Learned estimates of DFT results for real and hypothetical materials:

* orthorhombic Cl3Na (space group Pnma, No. 62): ML-r²SCAN predicted E_gap 2.8 eV